Output of a DFT surrogate (not simulated directly).

compound  symmetry  case  theory  remark  result
LuOI homobilayer  -  -  ML-r2SCAN+rVV10  this method failed a lab check  energy per unit area required to separate the layers 0.265 J m⁻²
YCuS₂(100)/hexagonal BN(0001) junction, fit 2  -  -  ML-r2SCAN+rVV10 with HSE06 band edges  -  valence band step from the substrate to the film 0.67 eV
single-layer α-In₂Se₃ (octahedral In down) contacted by TaN(110)  -  -  ML-r2SCAN+rVV10 with HSE06 band edges  this method failed a lab check  n-SBH 0.06 eV
non-crystalline zirconium-boron (63 at.% Zr and 37 at.% B)  -  -  ML-r²SCAN  a learned potential made the glass  density 6.10 g/cm^3
orthorhombic Sr₃AlP₃  Cmce  H at an interstitial site, at the chemical potential limit most favorable to the defect  ML-r2SCAN+rVV10 with HSE06 band edges  further charges may be stable  formation energy with the Fermi level at midgap 0.95 eV
BiSc2O5  P21/c  (11-1) surface  ML-r2SCAN+rVV10  -  surface energy 0.95 J m⁻²
Sb₂S₃(100)/RuAl₂(111) junction, fit 2  -  -  ML-r2SCAN+rVV10 with HSE06 band edges  -  valence band step from the substrate to the film -1.46 eV
Ge-Si-Al-Sr-O glass (cation ratio Ge:Si:Al:Sr = 39:33:26:2)  -  -  ML-r2SCAN+rVV10  a learned potential made the glass  energy of formation ΔEf -2.50 eV/atom
tetragonal SrCu₂Re₈Pt₃Au₄  P4/mmm  -  ML-r²SCAN  -  estimated band gap Eg 0.00 eV
triclinic K₄TiO₄  P1̄  -  ML-r²SCAN  -  shear modulus of elasticity 14.9 GPa
K2SiSe4  C2/m  -  ML-r2SCAN+rVV10  -  electron effective mass m* 0.98 m_0
amorphous Ge37Se40Te23  -  -  ML-r²SCAN  a learned potential made the glass  DC dielectric constant 14.9
Zn2CO4  I-42d  (110) surface  ML-GGA-PBEsol  -  ionization potential (IP) 7.21 eV
amorphous Si22As12Te66  -  -  ML-r2SCAN+rVV10  a learned potential made the glass  density 4.74 g/cm^3
Zr(0001) deposited on PrMg(110)  -  -  ML-r2SCAN+rVV10  this method failed a lab check  work per unit area to separate the interface into two free surfaces 2.47 J m⁻²
monoclinic BVF₅  C2/c  -  ML-r2SCAN+U  -  effective mass of a hole (m*h) 26.8 m_0